At the ML-r²SCAN+rVV10 with HSE06 band edges level, the interface between Pb (001) and corundum-type In$_{2}$O$_{3}$ (11$\bar{2}$0) shows a Schottky barrier Φ$_{n}$ of -0.63 eV.

According to ML-DD-RSH-CAM, Ge on Al's site in Mg3Al2Si3O12 in Ia-3d (remark: further charges may be stable) has an ε(+1/0) − E$_{v}$ of 7.35 eV.